Rough figures, taken from calculations and perturbed at random

We ran approximate HSE06 on Zn on Al's site next to Zn on Al's site in α-Al2O3 and found that its binding energy at E_F = the valence band's top is -0.32 eV.

When a complex of magnesium at a silicon site and phosphorus in place of one silicon atom in alpha-quartz SiO2 (P3221) is calculated with approximate HSE06, the pair binding energy (Mg_Si(-2) + P_Si(+1) → Mg_Si–P_Si(-1)) is 2.68 eV.

When the nearest-neighbour configuration of one Sc atom in place of a host Hf atom and an interstitial H atom in polar orthorhombic HfO2 is calculated with approximate HSE06, the pair binding energy at total charge +1 is 0.12 eV.

We ran approximate HSE06 on a N_O substitution next to a Sr_La substitution in rhombohedral perovskite LaAlO3 and found that its pair binding energy (N_O(+3) + Sr_La(-1) → N_O–Sr_La(+2)) is 0.61 eV.

We ran approximate HSE06 on F on the O site next to Mg in place of one Ti atom in rutile TiO2 (P42/mnm) (remark: sensitive to the host's soft mode) and found that its binding energy (positive if they attract) (between neutral defects) is 2.56 eV.

When Al occupying one Si site next to Mg occupying one Si site in β-Si3N4 is calculated with approximate HSE06, the binding energy for Al_Si(0) + Mg_Si(0) → Al_Si–Mg_Si(0) is 0.31 eV.

We ran approximate HSE06 on a N atom occupying a Se site next to a N atom occupying a Se site in zinc-blende ZnSe and found that its binding energy with the Fermi level at the conduction band's bottom is -0.81 eV.

When the C_O-Ti_Ga pair in β-Ga2O3 is calculated with approximate HSE06, the binding energy evaluated at the conduction band's bottom is 0.6 eV.

We ran approximate HSE06 on a complex of boron replacing a silicon atom and boron on the silicon site in 4H-SiC (P63mc) and found that its binding energy of the -2 complex is -0.75 eV.

When the 1NN complex of Sc at a site normally held by Al with O on the N sublattice in wurtzite AlN is calculated with approximate HSE06, the association energy for O_N(0) + Sc_Al(0) → O_N–Sc_Al(0) is 1.12 eV.

When the first-neighbour pair formed by the P monovacancy and S substituting for P in zinc-blende InP is calculated with approximate HSE06 (remark: the host may rearrange around S_P–v_P(0)), the binding energy (positive if they attract) (S_P(+1) + v_P(-1) → S_P–v_P(0)) is 1.12 eV.

When Mg on Hf's site next to W on Hf's site in HfZrO4 (Pc) (an ordered alloy) is calculated with approximate HSE06 (remark: the host may rearrange around Mg_Hf–W_Hf(+3); the host may rearrange around Mg_Hf(+1); a lower state of Mg_Hf(+1) may be missing), the binding energy (positive if they attract) (Mg_Hf(+1) + W_Hf(+2) → Mg_Hf–W_Hf(+3)) is 0.28 eV.